## triclinic Nb$_2$Se$_9$ (space group #2), point defect O$_\text{Se}$
ML-hybrid DFT (HSE06) results
remark: further charges may be stable
transition level ε(0/+) measured from the VBM: 0.3 eV

## melt-quenched amorphous Si-La-O-N (cation ratio Si:La = 85:15, N/(N+O) = 0.25)
ML-r²SCAN+rVV10 results
remark: a learned potential made the glass
ρ: 3.2 g/cm^3

## crystalline HfWC2 on amorphous ZrO2
ML-DFT (r2SCAN) results
remark: a learned potential made the glass
work of adhesion W$_{ad}$ for rigid separation: 2.2 J/m^2

## RuIrO3 (space group Pm), (10-1) surface
ML-DFT (r2SCAN) results
DFT-r2SCAN OH adsorption energy: -0.4 eV

## hexagonal Ge$_2$Mn$_6$Sn$_4$Y(10$\bar{1}$2) surface (space group #191)
ML-DFT (r2SCAN) results
workfunction: 4.1 eV

## trigonal C$_3$In$_2$OTi$_2$(01$\bar{1}$3) surface (space group #164)
ML-DFT (r2SCAN) results
workfunction: 4.2 eV

## Rb2ZnGeSeS3 (space group Pmn21), (110) surface
ML-DFT (r2SCAN) results
VBM depth below vacuum: 4.0 eV

## tetragonal Cs$_2$Se (space group #136), neutral point defect V$_\text{Se}$, Se-rich
ML-DFT (r2SCAN) results
formation enthalpy: 4.0 eV